Surrogate-model predictions for materials that may not exist

Q: What does ML-r²SCAN give for Re3Ta/amorphous HfSiO4, with 2 interfacial O atoms per nm² (remark: a learned potential made the glass; this method failed a lab check)?
A: The effective work function is 4.46 eV.

Q: What does ML-r²SCAN give for Nb3Y on amorphous Al2O3 (remark: a learned potential made the glass; this method failed a lab check)?
A: The effective work function is 3.47 eV.